README: all listed values are machine-learned estimates of what the stated method would give and should not be cited as calculations or measurements. Some random noise has been added.

Property: segregation energy (minimum dopant energy over interface sites minus its energy within the semiconductor); system: a substitutional Al atom at the interface between NiSi (MnP type) and Ge(111) (remark: an idealized interface); surrogate r2SCAN value: -0.7 eV.
Result for the TaRh3/Si(110) heterointerface hosting the B-on-Si substitution (remark: an idealized interface), surrogate r2SCAN level, segregation energy (minimum dopant energy over interface sites minus its energy within the semiconductor): -0.7 eV.
Method: surrogate r2SCAN; property: segregation energy (final minus initial energy as the dopant leaves the semiconductor interior for the best interface site); structure: substitutional C at the boundary between SiGe(001) and a film of Ta5Si3 (remark: an idealized interface); value: -1.71 eV.
With exchange and correlation described by surrogate r2SCAN, the interfacial dopant segregation energy for interstitial Cl placed at the amorphous HfO2-on-Si3Ge(001) interface (remark: an idealized interface; a learned potential made the glass) is -4.5 eV.
The table lists the surrogate r2SCAN dopant segregation energy (positive if the dopant prefers the semiconductor interior to every interface site) for an interstitial vanadium atom at the plane of contact between LaGe and SiGe(110) (remark: an idealized interface) as about -1.7 eV.
In this work, the best-site segregation energy for a single As atom replacing Si at the buried interface of Y5Ge3 (Mn5Si3 type)-covered Si(111) (remark: an idealized interface) at the surrogate r2SCAN level is about -1.0 eV.
We consider Ga at a site normally held by Si at the interface of SiGe(110) with an overlayer of VGe2 (remark: an idealized interface), for which the surrogate r2SCAN interfacial segregation energy (energy at the preferred interface site, taking the semiconductor interior as zero) is -0.4 eV.
For the interface segregation energy (referenced to the dopant inside the semiconductor, negative if the best interface site attracts it) of B substituting for Ge at the junction of ZrNi2Ga (relaxed from COD 1522464) and Ge(110) (remark: an idealized interface), surrogate r2SCAN yields -0.63 eV.
Our surrogate r2SCAN estimate of the dopant segregation energy for the Gd5Si3/Ge(111) heterointerface hosting one Zr atom in an interstitial position (remark: an idealized interface) is -3.9 eV.
If surrogate r2SCAN is used for Ga substituting for Si at the interface of amorphous Ba0.8La0.2O1.1 on Si(001) (remark: an idealized interface; a learned potential made the glass), the resulting minimum segregation energy (interface minus semiconductor interior, at the most favourable site) is 0.1 eV.
The best-site segregation energy (interface minus semiconductor interior) obtained with surrogate r2SCAN for the In_Si substitutional defect at the SiGe(110) face beneath a layer of Ni2Si (remark: an idealized interface) is -0.84 eV.
